About these data: all values are estimated by a machine-learned model of the named method and are neither calculated nor measured. Some random noise has been added.

For a vacancy decorated with four Sn on adjacent substitutional sites in diamond cubic silicon with one cobalt atom in an interstitial position attached, the estimated HSE06 trapping energy (energy released when the neutral cluster binds one more neutral interstitial) is 1.7 eV.
Our estimated HSE06 estimate of the pairing energy for neutral defects (energy released on pairing) for Y_Ge–W_Si in zincblende Si₀.₅Ge₀.₅ (ordered alloy phase) is 3.0 eV.
For the binding energy (positive if they attract) (between neutral defects) for interstitial N next to interstitial Ru in diamond-cubic Ge (Fd-3m), the estimated HSE06 value is about 1.80 eV.
The estimated HSE06 incremental binding energy (separate cluster and interstitial minus the combined complex, all neutral) for copper at an interstitial site bound to the dopant-decorated vacancy Al4V in silicon is about 1.8 eV.
The predicted binding energy (positive if bound) for neutral defects for a Cu dopant on a Ge site neighboring Na in an interstitial position in zincblende Si0.5Ge0.5 (ordered alloy), using estimated HSE06, is 1.4 eV.
Note on iron at an interstitial site held at a vacant site bordered by four Te in substitutional positions in diamond cubic Si (Fd-3m) (remark: all defects neutral): incremental interstitial binding energy with estimated HSE06 is about 1.00 eV.
Here the binding energy of the complex (isolated defects minus complex) for neutral defects for a substitutional Pd atom paired with a substitutional Sn atom (Pd(Si)–Sn(Si)) in diamond cubic silicon (Fd-3m, #227) is given by estimated HSE06 as 0.6 eV.
Method: estimated HSE06; property: Eb for neutral pair from neutral constituents (positive = bound); structure: the Cu–vacancy complex (Cu(i)–V(Ge)) in diamond-cubic germanium (Fd-3m); value: 2.70 eV.
Using estimated HSE06, we find that the pairing energy (neutral defects, isolated defects minus complex) for the (Cr<sub>i</sub> + C<sub>Ge</sub>) complex in germanium (Ge) is 1.3 eV.
For Be on Si's site next to interstitial Li in zinc-blende SiGe (F-43m, an ordered alloy), the binding energy (positive if they attract) (between neutral defects) at the estimated HSE06 level of theory is about 2.1 eV.
The table lists the estimated HSE06 complex binding energy for neutral pair from neutral constituents (> 0 is attractive) for Ag on Si's site next to interstitial Pt in diamond cubic Si (Fd-3m) as about 1.7 eV.
With estimated HSE06, the trapping energy (energy released when the neutral cluster binds one more neutral interstitial) for the hafnium interstitial held at the P4V complex in diamond cubic Si is 2.4 eV.
The estimated HSE06 result for the E_b (neutral pair from neutral constituents, > 0 is attractive) of a complex of substitutional Mn and a Ru interstitial in germanium is 2.03 eV.
The value we adopt for the estimated HSE06 incremental interstitial binding energy of an extra iron atom between lattice sites bound to a single ZnV defect in Ge (remark: all defects neutral) is 3.0 eV.
For the pair binding energy (> 0 is attractive) for neutral pair from neutral constituents for In substituting for Si complexed with W substituting for Si (In_Si–W_Si) in zinc-blende SiGe (F-43m, atomically ordered alloy), the estimated HSE06 value is 0.1 eV.
